# Values estimated by a neural network for real and hypothetical materials (not first-principles results)

Compound  Symmetry  Functional  Static ε_r
CeHfZr3Ti3O16  P21/c  ML-r2SCAN  45
tin molybdenum oxide SnMoO₄  I4₁md  ML-r²SCAN+U and HSE06  17
TiGa₂₄Ge₅O₄₈  P2/m  ML-r²SCAN and HSE06  13
AlGaSeS₂  Cmc2₁  ML-r²SCAN and r²SCAN+rVV10  9
thallium lanthanum selenide TlLaSe₂  R-3m  ML-r²SCAN and r²SCAN+rVV10  20
vanadium zinc iridium oxide V₂ZnIrO₆  P1  ML-r²SCAN+U and HSE06  19
GaInCr₈Na₂S₁₆  C2  ML-r²SCAN and PBEsol+U  13
scandium thallium iron oxide Sc₃TlFe₁₂O₂₄  P-1  ML-r²SCAN+U and HSE06  19
lanthanum yttrium oxide La₃Y₁₃O₂₄  C2  ML-r2SCAN  14
hafnium nickel tin oxide Hf₃Ni₄SnO₁₂  P-1  ML-PBEsol+U  16
Cu₂InCdCs₂SbS₁₃  P-1  ML-r²SCAN and r²SCAN+rVV10  10
Bi₂CuY₅NdO₁₅  P-1  ML-r²SCAN+U and HSE06  18